Surrogate-model predictions

Q: What does estimated r2SCAN+rVV10 give for a hexagonal La(0001)/KMnF3(111) stack (remark: this method failed a lab check: work of separation)?
A: The work of separation is 2.32 J/m2.

Q: What does estimated r2SCAN+rVV10 give for a BaCeO3(001)/SrBi2O4(100) stack?
A: The work of separation is 0.53 J/m2.

Q: What does estimated r2SCAN+rVV10 give for Fm-3m Pt(110) on Fm-3m TbTe(100)?
A: The work of separation is 3.15 J/m2.

Task: estimate the estimated r2SCAN+rVV10 result for a LaMg(110)/ZrW2(100) stack.
Answer: work of separation 2.97 J/m2

Task: estimate the estimated r2SCAN+rVV10 result for Pm-3m YAg(110) on Fm-3m Ir2P(100).
Answer: work of separation 4.41 J/m2

Task: estimate the estimated r2SCAN+rVV10 result for an Ac(111)/Ti2O(0001) stack.
Answer: work of separation 2.66 J/m2

Task: estimate the estimated r2SCAN+rVV10 result for a DyCl3(010)/InAs(111)A stack.
Answer: work of separation 0.41 J/m2

Q: What does estimated r2SCAN+rVV10 give for a RbNdO2(0001)/cubic ZrO2(111) stack?
A: The work of separation is 0.44 J/m2.

Task: estimate the estimated r2SCAN+rVV10 result for a TmMg(110)/Nb(100) stack.
Answer: work of separation 2.9 J/m2

Q: What does estimated r2SCAN+rVV10 give for a ZrNi3(0001)/Ir2P(111) stack?
A: The work of separation is 3.85 J/m2.

Q: What does estimated r2SCAN+rVV10 give for a Ta2Se(001)/WN(0001) stack?
A: The work of separation is 1.5 J/m2.

Q: What does estimated r2SCAN+rVV10 give for a MnIr(110)/W5Si3(100) stack?
A: The work of separation is 3.48 J/m2.

Q: What does estimated r2SCAN+rVV10 give for an Ag(111)/ZrS3(001) stack (remark: this method failed a lab check: work of separation)?
A: The work of separation is 0.71 J/m2.

Task: estimate the estimated r2SCAN+rVV10 result for an AuSn(10-10)/BP(110) stack (remark: this method failed a lab check: work of separation).
Answer: work of separation 1.23 J/m2

Q: What does estimated r2SCAN+rVV10 give for an IrGe(011)/Ni2Ge(001) stack?
A: The work of separation is 3.11 J/m2.

Q: What does estimated r2SCAN+rVV10 give for Ce(111) on Pt-ended PtCoO2(0001) (delafossite structure) (remark: this method has passed no lab check, and failed one on pairs that react)?
A: The work of separation is 5.64 J/m2.

Task: estimate the estimated r2SCAN+rVV10 result for a Sb2Se3(100)/ZnSe(110) stack.
Answer: work of separation 0.3 J/m2

Q: What does estimated r2SCAN+rVV10 give for a V8N(110)/Co2MnSn(100) stack?
A: The work of separation is 4.94 J/m2.

Q: What does estimated r2SCAN+rVV10 give for Ga(010) on IrO2(110) (rutile structure) (remark: this method has passed no lab check, and failed one on pairs that react)?
A: The work of separation is 2.61 J/m2.

Q: What does estimated r2SCAN+rVV10 give for CuPd(110) on Li2O(111) (antifluorite structure) (remark: this method failed a lab check: a work of adhesion's change between two substrates)?
A: The work of separation is 0.87 J/m2.

Task: estimate the estimated r2SCAN+rVV10 result for a TmTl(111)/Sb2TeSe2(0001) stack (remark: this method failed a lab check: work of separation).
Answer: work of separation 1.76 J/m2

Q: What does estimated r2SCAN+rVV10 give for an ErMg(100)/Hf2N2S(0001) stack (remark: this method failed a lab check: work of separation)?
A: The work of separation is 2.56 J/m2.

Task: estimate the estimated r2SCAN+rVV10 result for an AgCoO2(10-10)/AgAlO2(10-10) stack.
Answer: work of separation 2.7 J/m2

Q: What does estimated r2SCAN+rVV10 give for Pm-3m HoHg(110) on P-3m1 La2O3(0001) (remark: this method failed a lab check: work of separation)?
A: The work of separation is 1.43 J/m2.